Surrogate-model predictions

CsCl-type TmTl(111) with a fcc Pd(111) overlayer by ML-r2SCAN+rVV10 => ideal work of separation (W_sep) 3.66 J/m²
rhombohedral KDyS2(10-14) with a β-Mo2N(100) overlayer by ML-r2SCAN+rVV10 (remark: this method failed a lab check: work of separation) => ideal work of separation (W_sep) 1.24 J/m²
rhombohedral NaLuS2(10-14) with a fcc Pt(100) overlayer by ML-r2SCAN+rVV10 (remark: this method failed a lab check: work of separation) => ideal work of separation (W_sep) 1.72 J/m²
P63/mmc BaAgP(0001) on R-3m CdCl2(0001) by ML-r2SCAN+rVV10 => ideal work of separation (W_sep) 0.41 J/m²
Fd-3m LuIr2(110) on I-42m Cu2ZnGeS4(110) by ML-r2SCAN+rVV10 (remark: this method failed a lab check: work of separation) => ideal work of separation (W_sep) 2.44 J/m²
trigonal Ni2In3(10-10) with a hexagonal Ti(10-10) overlayer by ML-r2SCAN+rVV10 => ideal work of separation (W_sep) 3.68 J/m²
rhombohedral LiPb(11-20) with a hexagonal YB2(10-11) overlayer by ML-r2SCAN+rVV10 => ideal work of separation (W_sep) 1.42 J/m²
I41md NbP(101) on I4/mmm MoSi2(001) by ML-r2SCAN+rVV10 => ideal work of separation (W_sep) 3 J/m²
SnSe(111) (Cmcm) with a trigonal TiTe2(0001) overlayer by ML-r2SCAN+rVV10 (remark: this method failed a lab check: work of separation) => ideal work of separation (W_sep) 0.29 J/m²
tetragonal InGaSb2(100) [zincblende (110)] with a tetragonal Hf2Si(001) overlayer by ML-r2SCAN+rVV10 (remark: this method failed a lab check: work of separation) => ideal work of separation (W_sep) 2.54 J/m²
orthorhombic OsP2(101) with a tetragonal BaNb4O6(001) overlayer by ML-r2SCAN+rVV10 (remark: this method failed a lab check: work of separation) => ideal work of separation (W_sep) 1.63 J/m²
Pm-3m CoGa(110) on I4/mcm CuAl2(101) by ML-r2SCAN+rVV10 => ideal work of separation (W_sep) 3.1 J/m²